Surrogate-model predictions for real and hypothetical materials

We ran ML-r2SCAN+rVV10 with HSE06 band edges on a PrH<sub>2</sub>(111) [Fm-3m]/HoNiSb(100) [F-43m] Schottky contact (remark: this method failed a lab check; 4f levels left out) and found that its electron barrier height is 0.10 eV.
We ran ML-r2SCAN meta-GGA on Li4Te4Cl15O4F5 (P-1) and found that its incompressibility is 11.3 GPa.